Machine-learning estimates:

At the ML-r2SCAN level, Ba2 Cu2 Nd1 O8 Ta1 (space group P4/mmm, #123) shows a compression modulus of 144 GPa.
At the ML-r2SCAN level, Mo1 Pd2 Ti3 (space group Cmmm, #65) shows a compression modulus of 172 GPa.
At the ML-r2SCAN level, La2CuPt3 (space group Pmm2) shows a compression modulus of 108 GPa.
At the ML-r2SCAN+rVV10 level, C1 Hf3 Pt3 V2 (space group P63/mcm, #193) shows a compression modulus of 202 GPa.
At the ML-r2SCAN+U+rVV10 level, Mn5 O12 V1 (space group P-3, #147) shows a compression modulus of 76 GPa.
According to ML-r2SCAN+rVV10, Br1 Nb1 Se3 (space group P-1, #2) has a compression modulus of 23.9 GPa.
At the ML-r2SCAN level, Ca2 O5 Sm1 Sr2 (space group P-6m2, #187) shows a compression modulus of 106 GPa.
At the ML-r2SCAN level, C4 Cr4 Ta1 (space group I4/m, #87) shows a compression modulus of 210 GPa.
According to ML-r2SCAN, Co2 Os1 Sb1 (space group R-3m, #166) has a compression modulus of 164 GPa.
At the ML-r2SCAN level, Cr5 O13 Ta3 V3 (space group Pm, #6) shows a compression modulus of 172 GPa.
According to ML-r2SCAN, Au4 Ga3 (space group Immm, #71) has a compression modulus of 100 GPa.
At the ML-r2SCAN level, Ni17 Pt1 Sn2 (space group Cm, #8) shows a compression modulus of 201 GPa.